Rough figures, taken from calculations and perturbed at random

| crystal | space group | system | theory | remark | result |
|---|---|---|---|---|---|
| 4H-SiC | - | B_Si-V_C pair | approximate HSE06 | - | charge-neutral pair binding energy 3.08 eV |
| beta-Si3N4 | P63/m | Ge on Si's site next to O on N's site | approximate HSE06 | the host may rearrange around O_N(-1) | binding energy (positive if they attract) (Ge_Si(0) + O_N(-1) → Ge_Si–O_N(-1)) 1.73 eV |
| wurtzite GaN | - | C on Ga's site next to C on Ga's site | approximate HSE06 | - | binding energy (positive if they attract) (C_Ga(+1) + C_Ga(+1) + 4 e⁻ → C_Ga–C_Ga(-2)) 2.71 eV |
| wurtzite ZnO | P63mc | complex of an Ag_Zn substitution and Mg in place of one Zn atom | approximate HSE06 | - | neutral-state association energy 0.03 eV |
| rhombohedral LaAlO3 | R-3c | nearest-neighbor pair of Si at an Al site and Ca on the La site | approximate HSE06 | - | binding energy of the neutral pair 5.06 eV |
| beta-Ga2O3 | C2/m | Fe substituting for Ga in the first coordination shell of Sn at a site normally held by Ga | approximate HSE06 | - | binding energy of the neutral pair 1.07 eV |
| monoclinic ZrO2 | P21/c | nearest-neighbour pair of substitutional Ta on the Zr site and the Sr-on-Zr substitution | approximate HSE06 | - | association energy for Sr_Zr(-2) + Ta_Zr(0) → Sr_Zr–Ta_Zr(-2) 0 eV |
| bulk hexagonal BN | - | C occupying one B site and a vacancy on the B sublattice on neighbouring sites | approximate HSE06 | v_B(-3) may not be converged; v_B can rearrange into a lower defect | binding energy for E_F pinned at the conduction band's bottom 1.33 eV |
| silicon | - | Bi on Si's site next to interstitial F | approximate HSE06 | - | fixed-charge binding energy (q = +2) -0.72 eV |
| zinc-blende GaAs | - | interstitial H in the first coordination shell of Sn occupying one Ga site | approximate HSE06 | - | complex binding energy for total charge 0 0.53 eV |
| zinc-blende SiGe | - | single B atom replacing Ge and B at a site normally held by Ge side by side, an ordered alloy | approximate HSE06 | - | binding energy (positive if they attract) (Fermi level at the conduction band's bottom) -0.57 eV |